Predictions of a model fitted to DFT for real and hypothetical materials (not first-principles results).

ML-DFT-PBEsol run on PrCuGe (space group P-6m2, hexagonal) finished: resistivity at 300 K = 45 μΩ cm
ML-DFT-r2SCAN run on Y3Lu3GaO3 (space group P21/c, monoclinic) finished: resistivity at 300 K = 95 μΩ cm
ML-DFT-r2SCAN run on Y3In12Ni8Pt4 (space group C2/m) finished: resistivity at 300 K = 26 μΩ cm
ML-DFT-r2SCAN run on Pt12Ga3Ge (space group P4/mmm) finished: resistivity at 300 K = 46 μΩ cm
ML-DFT-r2SCAN run on NbVB4 (space group Cc, monoclinic) finished: resistivity at 300 K = 12 μΩ cm
ML-DFT-r2SCAN run on Dy4AlSn3Os4 (space group C2/m) finished: resistivity at 300 K = 119 μΩ cm
ML-DFT-r2SCAN run on RuCu3 (space group Pm-3m, cubic) finished: resistivity at 300 K = 11 μΩ cm
ML-DFT-r2SCAN run on Al2O (space group I41/amd) finished: resistivity at 300 K = 19 μΩ cm
ML-DFT-r2SCAN run on NiPd3Ga (space group P63/mmc, hexagonal) finished: resistivity at 300 K = 12 μΩ cm
ML-DFT-r2SCAN run on ZrSc3Nb3InCo16 (space group P42/nnm, tetragonal) finished: resistivity at 300 K = 45 μΩ cm
ML-DFT-r2SCAN run on PdSn2 (space group Fm-3m) finished: resistivity at 300 K = 12 μΩ cm
ML-DFT-r2SCAN run on ScTi2B2N2 (space group P-6m2) finished: resistivity at 300 K = 25 μΩ cm
ML-DFT-r2SCAN run on Ba9Zn8C48 (space group P-6m2) finished: resistivity at 300 K = 14 μΩ cm
ML-PBEsol + SOC run on SW7 (space group P4/mmm, tetragonal) finished: resistivity at 300 K = 19 μΩ cm
ML-DFT-r2SCAN run on La10Sb3O3 (space group P-62m, hexagonal) finished: resistivity at 300 K = 90 μΩ cm
ML-DFT-r2SCAN run on Ho5GaS3O (space group I4/m) finished: resistivity at 300 K = 37 μΩ cm
ML-DFT-r2SCAN run on GdCoGa5 (space group P21/m, monoclinic) finished: resistivity at 300 K = 26 μΩ cm
ML-DFT-r2SCAN run on Ni2Mg3Al (space group P1, triclinic) finished: resistivity at 300 K = 16 μΩ cm
ML-DFT-r2SCAN run on Ni2CuH3 (space group I4/mmm, tetragonal) finished: resistivity at 300 K = 7 μΩ cm
ML-DFT-r2SCAN run on Li4Mg2GaTi (space group Cmm2, orthorhombic) finished: resistivity at 300 K = 34 μΩ cm
ML-DFT-PBEsol run on Ca4Mg6Ag27Au3 (space group Pmm2, orthorhombic) finished: resistivity at 300 K = 8 μΩ cm
ML-PBEsol + SOC run on Zr15H6N11 (space group Pmma, orthorhombic) finished: resistivity at 300 K = 47 μΩ cm
ML-DFT-r2SCAN run on Ba2Ag2Au (space group Immm, orthorhombic) finished: resistivity at 300 K = 40 μΩ cm
ML-PBEsol + SOC run on YAuSb2 (space group P4/nmm, tetragonal) finished: resistivity at 300 K = 28 μΩ cm
ML-DFT-r2SCAN run on Zr3CoSnHg (space group P-1) finished: resistivity at 300 K = 110 μΩ cm
ML-DFT-r2SCAN run on NiCu5Zn2 (space group I4/mmm, tetragonal) finished: resistivity at 300 K = 4.0 μΩ cm
ML-PBEsol + SOC run on Sr2SnGe2 (space group P4/mbm, tetragonal) finished: resistivity at 300 K = 48 μΩ cm
ML-DFT-r2SCAN run on Y2FeMn3Au4 (space group C222, orthorhombic) finished: resistivity at 300 K = 46 μΩ cm
ML-DFT-PBEsol run on L21 Co2TaAl finished: resistivity at 300 K = 28 μΩ cm
ML-DFT-r2SCAN run on Er4Ni2GaGe4 (space group C2/m, monoclinic) finished: resistivity at 300 K = 48 μΩ cm
ML-DFT-r2SCAN run on BiNiSe (space group P213, cubic) finished: resistivity at 300 K = 39 μΩ cm
ML-DFT-r2SCAN run on Hf2Si3Ni4SbCl (space group P-4m2, tetragonal) finished: resistivity at 300 K = 32 μΩ cm